ML-r²SCAN and HSE06 gives YScBiPO8 in P3m1 a static permittivity of 18.9.
ML-r²SCAN+D3 predicts that amorphous Se56Ge35Si9 (remark: a learned potential made the glass) has a formation energy of -0.21 eV/atom.
ML-r²SCAN gives a neutral missing oxygen atom in triclinic C16H30NiO6 in P-1, triclinic (O-rich) a defect formation energy of 3.12 eV.
ML-HSE06 + SOC gives In0.1875Al0.0625Ga0.75P/In0.5Ga0.5As0.3125P0.6875 on GaAs(001) (remark: this method failed a lab check) a hole barrier from the first layer into the second of -0.16 eV.
ML-r²SCAN predicts that paired C-on-Sb and Sb-on-C antisites in cubic V4C3Sb in Pm-3m, cubic (charge: 0) has an energy to exchange two nearby atoms of 3.68 eV.
ML-HSE predicts that substitutional nitrogen on the oxygen site in monoclinic lanthanum zinc platinum oxide (La2ZnPtO6) in P21/c, monoclinic (remark: further charges may be stable) has a transition level above valence band (0/-1) of 1.58 eV.
ML-r²SCAN gives the (110) tetragonal intermetallic Pd5Ag3W4 surface in P-4m2, tetragonal a surface energy of 1.87 J/m2.
ML-r²SCAN+rVV10 predicts that Im-3m Na(110) on P63/mmc Re(10-10) (remark: this method failed a lab check) has a work of separation of 1.56 J/m².
ML-r²SCAN gives orthorhombic barium terbium zinc oxide (BaTb2ZnO5) in Pnma, orthorhombic a bulk modulus of 136 GPa.
ML-r²SCAN+rVV10 gives tetragonal calcium mercury selenide (CaHgSe2) in P-4m2, tetragonal (at 300 K) an isotopically pure lattice thermal conductivity of 0.77 W/(m K).
ML-r²SCAN gives tetragonal MgGaAlSiN4 in I-4, tetragonal a hole mass of 1.74 m_e.
ML-r²SCAN predicts that hexagonal intermetallic Ti2Be3Sn in P63/mmc, hexagonal has a bulk modulus of 120 GPa.
an ML model of the study of a defect (r²SCAN+rVV10, against HSE06's band edges, with one trapped carrier's self-interaction removed) gives substitutional nitrogen on the selenium site in orthorhombic AgAlTeSe in I212121, orthorhombic (remark: further charges may be stable) a defect's formation energy in mid-gap, under the growth that favours it of 2.37 eV.
ML-r²SCAN+rVV10 with HSE06 band edges gives single-layer MoSSe (S side down) on an Al(111) electrode (remark: this method failed a lab check) an electron barrier of 0.28 eV.
ML-r²SCAN predicts that trigonal barium mercury hafnium oxide (Ba24HgHf5O36) in P-3, trigonal has an energy of formation of -2.98 eV/atom.
ML-HSE06 + SOC predicts that InGaAs (In content 31.25%)/CdMgSe (Cd content 56.25%) on Zn0.125Cd0.875Se(001) (remark: this method failed a lab check) has a hole barrier from the first layer into the second of 1.31 eV.
ML-r²SCAN predicts that CaLaCo4Si4Pd12 in P-6m2 has a shear modulus of 56 GPa.
ML-r²SCAN gives the a-SiO2/samarium oxide/a-HfO2 heterostructure with an interlayer cation sheet density of 3.6×10¹⁴ cm⁻² (remark: a learned potential made the glass; this method failed a lab check; the HfO2 is largely crystalline) a threshold shift of -0.492 V.
ML-r²SCAN predicts that EuCuIn4 in Cmcm has a bulk modulus of 56 GPa.
ML-HSE gives monoclinic B19H12BrBiO in P21, monoclinic a predicted band gap of 2.48 eV.
ML-r²SCAN+rVV10, without spin-orbit coupling, averaged at 300 K, over all directions gives monoclinic Na5La2Ti5In3O20 in P21, monoclinic a mean hole mass of 3.24 mₑ.
ML-r²SCAN predicts that hexagonal calcium aluminum arsenide (Ca6AlAs5) in P63/mcm, hexagonal has a predicted band gap of 0.95 eV.
ML-r²SCAN gives orthorhombic intermetallic LaPt3Al2 in Cmcm, orthorhombic a plasma frequency of 3.70 eV.
an ML model of a learned potential predicts that amorphous Ge86La14 oxynitride with 19% N has a density of 4.21 g/cm³.
ML-r²SCAN gives orthorhombic intermetallic Pd3Co5 in Cmmm, orthorhombic an energy of formation of 0.05 eV/atom.
ML-r²SCAN+U predicts that trigonal rubidium cadmium neptunium oxide (Rb3CdNp2O9) in P3m1, trigonal has a hole mass of 15.5 m_e.
ML-r²SCAN predicts that a (30-31) slab of hexagonal magnesium rhodium germanide (MgRh6Ge4) in P-6m2, hexagonal has a surface energy of 1.67 J/m2.
ML-r²SCAN+rVV10 with HSE06 band edges gives substitutional nitrogen on the selenium site in tetragonal magnesium mercury zinc selenide (MgHgZn2Se4) in I-42m, tetragonal (remark: further charges may be stable) a transition level above valence band (0/-1) of 0.20 eV.
ML-r²SCAN gives hexagonal indium niobium nitride (In2Nb4N3) in P-6m2, hexagonal a predicted band gap of 0.00 eV.
ML-r²SCAN+rVV10 with HSE06 band edges gives single-layer MoSi2N4 on a NiSi2(110) electrode (remark: this method failed a lab check) an electron barrier of 0.93 eV.
ML-r²SCAN+rVV10 with HSE06 band edges gives a hexagonal Hf(10-11) contact to orthorhombic K2S3(100) (remark: this method failed a lab check) an electron barrier of 1.33 eV.
ML-r²SCAN predicts that Pd2B/4H-SiC(000-1) has an interface energy of 1.28 J/m².